Machine-learning estimates, not calculations

ML-predicted r²SCAN+rVV10 run on Cu(100) [Fm-3m] grown on YGe₃(010) [Cmcm] finished: ideal work of separation (W_sep) = 2.7 J/m2
ML-predicted r²SCAN+rVV10 run on ZrTe(11-20) [P-6m2] grown on OsSb₂(010) [Pnnm] (remark: this method failed a lab check: work of separation) finished: ideal work of separation (W_sep) = 1.4 J/m2
ML-predicted r²SCAN+rVV10 run on TaC(100) [Fm-3m] grown on ScPt(110) [Pm-3m] finished: ideal work of separation (W_sep) = 2.7 J/m2
ML-predicted r²SCAN+rVV10 run on Al(110) [Fm-3m] grown on RbGeI₃(100) [Pm-3m] (remark: this method failed a lab check: work of separation) finished: ideal work of separation (W_sep) = 0.6 J/m2
ML-predicted r²SCAN+rVV10 run on CoGe(110) [C2/m] grown on BaCO₃(101) [Pnma] (remark: this method failed a lab check: work of separation) finished: ideal work of separation (W_sep) = 0.5 J/m2
ML-predicted r²SCAN+rVV10 run on CuAl(001) [C2/m] grown on CaZrO₃(001) [Pnma] (remark: this method failed a lab check: work of separation) finished: ideal work of separation (W_sep) = 1.4 J/m2
ML-predicted r²SCAN+rVV10 run on Na₂Se(111) [Fm-3m] grown on SnF₃(111) [Fm-3m] finished: ideal work of separation (W_sep) = 0.7 J/m2
ML-predicted r²SCAN+rVV10 run on Ni₃N(0001) [P6₃22] grown on MgCl₂(0001) [P-3m1] (remark: this method failed a lab check: work of separation) finished: ideal work of separation (W_sep) = 0.3 J/m2
ML-predicted r²SCAN+rVV10 run on Fe₃Si(111) [Fm-3m] grown on Ni₃N(0001) [P6₃22] finished: ideal work of separation (W_sep) = 4.6 J/m2
ML-predicted r²SCAN+rVV10 run on ZrSi₂(001) [Cmcm] grown on NbTe₂(10-1) [C2/m] finished: ideal work of separation (W_sep) = 1.2 J/m2
ML-predicted r²SCAN+rVV10 run on Pm-3m ScPt3(100) on I-42d AgInTe2(001) (remark: this method failed a lab check: work of separation) finished: ideal work of separation (W_sep) = 2.3 J/m2
ML-predicted r²SCAN+rVV10 run on LiI(100) [Fm-3m] grown on Ca₄As₂O(101) [I4/mmm] finished: ideal work of separation (W_sep) = 0.7 J/m2
ML-predicted r²SCAN+rVV10 run on Pm-3m LuPd(110) on Pm-3m MgAu(111) finished: ideal work of separation (W_sep) = 2.3 J/m2
ML-predicted r²SCAN+rVV10 run on LiPd(0001) [P-6m2] grown on VB₂(10-11) [P6/mmm] finished: ideal work of separation (W_sep) = 2.8 J/m2
ML-predicted r²SCAN+rVV10 run on Pm-3m MgAg(111) on Fm-3m Co2FeAl(110) finished: ideal work of separation (W_sep) = 2.6 J/m2
ML-predicted r²SCAN+rVV10 run on Pm-3m MgAg(111) on Fm-3m Cu(111) finished: ideal work of separation (W_sep) = 2.4 J/m2
ML-predicted r²SCAN+rVV10 run on Co(110) [Fm-3m] grown on Nb₅Si₃(100) [I4/mcm] finished: ideal work of separation (W_sep) = 4.6 J/m2
ML-predicted r²SCAN+rVV10 run on Fm-3m HoN(100) on Pca21 ZrO2(110) finished: ideal work of separation (W_sep) = 1.7 J/m2
ML-predicted r²SCAN+rVV10 run on LaGa₂(0001) [P6/mmm] grown on VB₂(10-11) [P6/mmm] finished: ideal work of separation (W_sep) = 2.5 J/m2
ML-predicted r²SCAN+rVV10 run on Ga(010) on B-ended TiB2(0001) (aluminium diboride structure) (remark: this method has passed no lab check, and failed one on pairs that react) finished: separation work = 3 J/m2
ML-predicted r²SCAN+rVV10 run on LaMg₂(111) [Fd-3m] grown on Na₂PtO₂(011) [Immm] (remark: this method failed a lab check: work of separation) finished: ideal work of separation (W_sep) = 1.1 J/m2
ML-predicted r²SCAN+rVV10 run on Fe₃Si(110) [Fm-3m] grown on MoN(10-11) [P6₃mc] finished: ideal work of separation (W_sep) = 3.6 J/m2
ML-predicted r²SCAN+rVV10 run on YAg(100) [Pm-3m] grown on YCu₅(10-10) [P6/mmm] finished: ideal work of separation (W_sep) = 3 J/m2
ML-predicted r²SCAN+rVV10 run on Nb₂AlC(0001) [P6₃/mmc] grown on ZnGeN₂(100) [Pna2₁] (remark: this method failed a lab check: work of separation) finished: ideal work of separation (W_sep) = 4 J/m2